Surrogate-model predictions

At the ML-predicted r²SCAN+rVV10 level, Pm-3m HfIr3(110) on Fm-3m Co2MnSi(110) shows a work of separation of 5.15 J/m².

At the ML-predicted r²SCAN+rVV10 level, fcc Pd(111) grown on orthorhombic PtSi(100) shows a work of separation of 3.85 J/m².

According to ML-predicted r²SCAN+rVV10, Fddd TiGe2(010) on P63/mmc MoSe2(0001) (remark: this method failed a lab check: work of separation) has a work of separation of 0.38 J/m².

According to ML-predicted r²SCAN+rVV10, orthorhombic CaZrO3(100) grown on orthorhombic La2TiO5(001) has a work of separation of 1.69 J/m².

At the ML-predicted r²SCAN+rVV10 level, trigonal TiTe2(0001) grown on tetragonal PbTiO3(210) (remark: this method failed a lab check: work of separation) shows a work of separation of 0.33 J/m².

At the ML-predicted r²SCAN+rVV10 level, Fm-3m Rh(111) on R-3m Bi(0001) shows a work of separation of 1.58 J/m².

At the ML-predicted r²SCAN+rVV10 level, orthorhombic BaPd(111) grown on hexagonal Ru(10-10) shows a work of separation of 2.63 J/m².

At the ML-predicted r²SCAN+rVV10 level, orthorhombic ScSi(010) grown on orthorhombic Ta3N5(001) (remark: this method failed a lab check: work of separation) shows a work of separation of 2.5 J/m².

At the ML-predicted r²SCAN+rVV10 level, tetragonal CuAu(110) grown on orthorhombic Pt2Ge3(201) shows a work of separation of 2.37 J/m².

According to ML-predicted r²SCAN+rVV10, TaN(11-20) [P-6m2] grown on hexagonal Ho(10-10) has a work of separation of 3.41 J/m².

At the ML-predicted r²SCAN+rVV10 level, cubic V3Sb(111) grown on orthorhombic SrGa2Te4(010) (remark: this method failed a lab check: work of separation) shows a work of separation of 1.28 J/m².

According to ML-predicted r²SCAN+rVV10, marcasite-type CuSe2(010) grown on tetragonal ZrO2(100) (remark: this method failed a lab check: work of separation) has a work of separation of 0.64 J/m².